kesterite SnFeAg<sub>2</sub>S<sub>4</sub> (112)
functional: ML-r2SCAN+rVV10
surface energy: 0.6 J/m²

BaGe<sub>5</sub> (10-10) in P6/mmm
functional: ML-r2SCAN+rVV10
surface energy: 0.6 J/m²

CdSrO₂(100) surface in P4/mmm, tetragonal
functional: ML-r2SCAN meta-GGA
surface energy: 0.8 J/m²

GaNd<sub>3</sub>C<sub>3</sub> (12-31) in P6<sub>3</sub>/m
functional: ML-r2SCAN+D4
surface energy: 1.1 J/m²

CaLi<sub>2</sub>Br<sub>4</sub> (112) in C2/m
functional: ML-r2SCAN+rVV10
surface energy: 0.2 J/m²

Zn<sub>3</sub>MgTe<sub>4</sub> (010) in Amm2
functional: ML-r2SCAN meta-GGA
surface energy: 0.3 J/m²

In<sub>2</sub>AgSc (101) in P4/mmm
functional: ML-r2SCAN meta-GGA
surface energy: 1.1 J/m²

SrAl5 in P6/mmm, (10-12) surface
functional: ML-r2SCAN meta-GGA
surface energy: 0.9 J/m²

Zn3SiN in Cmcm, (130) surface
functional: ML-r2SCAN meta-GGA
surface energy: 0.6 J/m²

Sn<sub>4</sub>GaInSr<sub>2</sub> (100) in P2<sub>1</sub>
functional: ML-r2SCAN+rVV10
surface energy: 0.6 J/m²

Pb<sub>3</sub>MgCa<sub>5</sub> (11-22) in P6<sub>3</sub>/mcm
functional: ML-r2SCAN meta-GGA
surface energy: 0.6 J/m²

ZrRh6Si4 in P-6m2, (11-20) surface
functional: ML-r2SCAN meta-GGA
surface energy: 2.2 J/m²

SnNiMgLi (111) in F-43m
functional: ML-r2SCAN meta-GGA
surface energy: 0.9 J/m²

Au<sub>2</sub>CuPS<sub>4</sub> (11-1) in P1
functional: ML-r2SCAN+rVV10
surface energy: 0.3 J/m²

Ni2RhMn2 in Cmcm, (510) surface
functional: ML-r2SCAN meta-GGA
surface energy: 2.0 J/m²

GaZr<sub>4</sub>C<sub>3</sub> (10-11) in P6<sub>3</sub>/mmc
functional: ML-r2SCAN meta-GGA
surface energy: 2.2 J/m²